Rough figures, taken from calculations and perturbed at random.

The approximate r²SCAN+rVV10 with HSE06 band edges result for the Schottky barrier height for electrons of hexagonal Ti (0001) on a cubic GaP (111)B substrate (remark: this method failed a lab check: a barrier's change between two metals on one substrate) is about 1.01 eV.
The Schottky barrier height for electrons for the V3Pd/InAlAs2 (001) contact (remark: this method failed its lab check), according to approximate r²SCAN with HSE06 band edges, is about 0.33 eV.
For reference, the approximate r²SCAN+rVV10 with HSE06 band edges Schottky barrier height for electrons for hexagonal Tc (10-11) on a cubic MgAl2O4 (111) substrate (remark: this method failed a lab check: a barrier's change between two metals on one substrate) is 3.4 eV.
For the Schottky barrier height for electrons for a Sb (0001)/ZrO2 (−111) (baddeleyite type) stack, the approximate r²SCAN+rVV10 with HSE06 band edges value is 1.93 eV.
Note on tetragonal MoSi2 (110) on an orthorhombic AgCuS (001) substrate (remark: this method failed a lab check: a barrier's change between two metals on one substrate): Schottky barrier height for electrons with approximate r²SCAN+rVV10 with HSE06 band edges is about 0.58 eV.
In the case of tetragonal YB4 (100) on a hexagonal Sc2O2S (0001) substrate (remark: this method failed a lab check: a barrier's change between two metals on one substrate), the Schottky barrier height for electrons from approximate r²SCAN+rVV10 with HSE06 band edges is 1.0 eV.
What does approximate r²SCAN with HSE06 band edges give for the Schottky barrier height for electrons of LaPt5 on GaN(10-10) (remark: this method failed its lab check)? 1.52 eV.
With the approximate r²SCAN+rVV10 with HSE06 band edges functional, the Schottky barrier height for electrons for I41md NbAs(101) on I41/amd LuPO4(100) (remark: this method failed a lab check: a barrier's change between two metals on one substrate) works out to about 3.3 eV.
Next is the WGe2/SiGe (110) contact, where approximate r²SCAN with HSE06 band edges puts the Schottky barrier height for electrons at 0.85 eV.
